Machine-learning estimates, not calculations

{"formula": "cubic CdTe(110) with a monoclinic LuNbO4(110) overlayer", "xc": "ML-predicted r2SCAN+rVV10", "interfacial work of separation [J/m2]": 0.4}
{"formula": "rhombohedral Ba2NF(01-12) with a cubic V3Sb(111) overlayer", "xc": "ML-predicted r2SCAN+rVV10", "remark": "this method failed a lab check: work of separation", "interfacial work of separation [J/m2]": 0.6}
{"formula": "monoclinic Zn3Mo2O9(10-2) with an orthorhombic K2PtS2(001) overlayer", "xc": "ML-predicted r2SCAN+rVV10", "interfacial work of separation [J/m2]": 0.6}
{"formula": "Sr(001) on YB2(10−11) (aluminium diboride structure)", "xc": "ML-predicted r2SCAN+rVV10", "remark": "this method has passed no lab check, and failed one on pairs that react", "interfacial work of separation [J/m2]": 1.3}